Machine-learning estimates, not calculations

Crystal; Space group; Case; Method; Result
diamond cubic Si; -; pair made of a substitutional aluminum impurity and a substitutional gallium impurity; surrogate HSE06; E_bind for (Al(Si)–Ga(Si))²⁻ from Al(Si)⁻ + Ga(Si)⁻ (positive if bound) -0.67 eV
molybdenite (MoS2); P63/mmc; pair made of sodium incorporated on the molybdenum sublattice and yttrium incorporated on the molybdenum sublattice; ML-HSE06; E_bind for (Na(Mo)–Y(Mo))³⁻ from Na(Mo)²⁻ + Y(Mo)⁻ (positive if bound) 0.15 eV
alpha-Ge; -; pair made of a substitutional indium impurity and a substitutional zinc impurity; ML-estimated HSE06; E_bind for (In(Ge)–Zn(Ge))³⁻ from In(Ge)⁻ + Zn(Ge)²⁻ (positive if bound) -0.88 eV
zircon-type HfSiO4; -; pair made of silver incorporated on the hafnium sublattice and scandium incorporated on the hafnium sublattice; ML-predicted HSE06; E_bind for (Ag(Hf)–Sc(Hf))²⁻ from Ag(Hf)⁻ + Sc(Hf)⁻ (positive if bound) -0.09 eV
monoclinic HfO2; P21/c; Sc on Hf's site next to Si on Hf's site; estimated HSE06; E_bind for neutral pair from neutral constituents (positive if bound) 0.68 eV
wurtzite GaN; P63mc; pair made of silicon incorporated on the nitrogen sublattice and a beryllium interstitial defect; estimated HSE06; E_bind for (Si(N)–Be(i))⁺ from Si(N)⁻ + Be(i)²⁺ (positive if bound) 1.49 eV
wurtzite AlN; P63mc; As on N's site next to Ta on Al's site; surrogate HSE06; E_bind for Fermi level at the conduction band minimum (positive if bound) 0.97 eV
antiferrodistortive SrTiO3; -; pair made of aluminum incorporated on the strontium sublattice and a vanadium interstitial defect; ML-estimated HSE06; E_bind for neutral pair from neutral constituents (positive if bound) 0.84 eV
ZrSiO4; I41/amd; pair made of copper incorporated on the zirconium sublattice and a nitrogen interstitial defect; surrogate HSE06; E_bind for neutral pair from neutral constituents (positive if bound) 4.91 eV
InGaZnO4; P2/m; pair made of calcium incorporated on the zinc sublattice and silicon incorporated on the gallium sublattice, an ordered alloy; ML-predicted HSE06; E_bind for (Ca(Zn)–Si(Ga))⁺ from Ca(Zn)⁰ + Si(Ga)⁺ (positive if bound) 0.14 eV
ordered Hf0.5Zr0.5O2; Pc; pair made of calcium incorporated on the zirconium sublattice and yttrium incorporated on the hafnium sublattice, an ordered alloy; ML-HSE06; E_bind for (Ca(Zr)–Y(Hf))⁻ from Ca(Zr)⁰ + Y(Hf)⁻ (positive if bound) 0.28 eV
wurtzite ZnO; -; pair made of iron incorporated on the zinc sublattice and a chlorine interstitial defect; ML-estimated HSE06; E_bind for neutral pair from neutral constituents (positive if bound) 0.38 eV
bromellite (BeO); -; pair made of lithium incorporated on the beryllium sublattice and phosphorus incorporated on the beryllium sublattice; ML-HSE06; E_bind for Fermi level at the valence band maximum (positive if bound) 0.88 eV
rhombohedral LaAlO3; -; pair made of hafnium incorporated on the lanthanum sublattice and tungsten incorporated on the lanthanum sublattice; ML-HSE06; E_bind for (Hf(La)–W(La))²⁺ from Hf(La)⁺ + W(La)⁺ (positive if bound) 0.14 eV
β-Si3N4; P63/m; pair made of zinc incorporated on the silicon sublattice and zinc incorporated on the silicon sublattice; estimated HSE06; E_bind for (Zn(Si)–Zn(Si))⁰ from Zn(Si)⁰ + Zn(Si)⁰ (positive if bound) 0.76 eV
cubic GaSb; -; pair made of potassium incorporated on the gallium sublattice and the antimony vacancy; ML-predicted HSE06; E_bind for Fermi level at the valence band maximum (positive if bound) 1.67 eV
quartz (SiO2); P3221; pair made of zinc incorporated on the silicon sublattice and a fluorine interstitial defect; surrogate HSE06; E_bind for (Zn(Si)–F(i))³⁻ from Zn(Si)²⁻ + F(i)⁻ (positive if bound) -1.37 eV
hexagonal La2O3; P-3m1; interstitial Be next to interstitial H; estimated HSE06; E_bind for neutral pair from neutral constituents (positive if bound) 1.89 eV
3C-SiC; -; pair made of boron incorporated on the carbon sublattice and a chromium interstitial defect; ML-HSE06; E_bind for (B(C)–Cr(i))⁺ from B(C)⁻ + Cr(i)²⁺ (positive if bound) 1.98 eV
anatase TiO2; I41/amd; Zr on Ti's site next to interstitial N; ML-HSE06; E_bind for (Zr(Ti)–N(i))⁺ from Zr(Ti)⁰ + N(i)⁺ (positive if bound) 0.05 eV
cubic diamond (C); -; pair made of a substitutional tin impurity and a manganese interstitial defect; estimated HSE06; E_bind for neutral pair from neutral constituents (positive if bound) 0.88 eV
BN; F-43m; pair made of lanthanum incorporated on the boron sublattice and a beryllium interstitial defect; ML-estimated HSE06; E_bind for neutral pair from neutral constituents (positive if bound) 0.98 eV
zinc blende InP; -; pair made of scandium incorporated on the indium sublattice and a copper interstitial defect; ML-estimated HSE06; E_bind for (Sc(In)–Cu(i))⁺ from Sc(In)⁰ + Cu(i)⁺ (positive if bound) 0.11 eV
zinc blende GaAs; F-43m; pair made of aluminum incorporated on the gallium sublattice and lithium incorporated on the gallium sublattice; ML-HSE06; E_bind for (Al(Ga)–Li(Ga))⁻ from Al(Ga)⁰ + Li(Ga)⁻ (positive if bound) 0.02 eV
zinc blende Si0.5Ge0.5; -; pair made of palladium incorporated on the silicon sublattice and a native silicon interstitial, an ordered alloy; surrogate HSE06; E_bind for Fermi level in the middle of the gap (positive if bound) 1.56 eV
2H-WS2; P63/mmc; As on S's site next to Sn on W's site; estimated HSE06; E_bind for (As(S)–Sn(W))²⁻ from As(S)⁻ + Sn(W)⁻ (positive if bound) -0.35 eV
cuprite Cu2O; -; pair made of magnesium incorporated on the copper sublattice and a nitrogen interstitial defect; ML-predicted HSE06; E_bind for neutral pair from neutral constituents (positive if bound) 2.02 eV
argutite (GeO2); -; pair made of nitrogen incorporated on the oxygen sublattice and tungsten incorporated on the germanium sublattice; ML-estimated HSE06; E_bind for (N(O)–W(Ge))⁺ from N(O)⁻ + W(Ge)²⁺ (positive if bound) 1.84 eV
theta-Al2O3; C2/m; pair made of potassium incorporated on the aluminum sublattice and manganese incorporated on the aluminum sublattice; ML-HSE06; E_bind for neutral pair from neutral constituents (positive if bound) 1.57 eV
monoclinic ZrO2; -; pair made of the oxygen vacancy and a fluorine interstitial defect; ML-estimated HSE06; E_bind for (V(O)–F(i))²⁺ from V(O)²⁺ + F(i)⁰ (positive if bound) 0.87 eV
β-Ga2O3; C2/m; pair made of carbon incorporated on the gallium sublattice and nitrogen incorporated on the oxygen sublattice; estimated HSE06; E_bind for (C(Ga)–N(O))²⁺ from C(Ga)⁺ + N(O)⁺ (positive if bound) 0.94 eV
CaF2; Fm-3m; Mg on Ca's site next to interstitial Mn; ML-predicted HSE06; E_bind for (Mg(Ca)–Mn(i))²⁺ from Mg(Ca)⁰ + Mn(i)²⁺ (positive if bound) 0.49 eV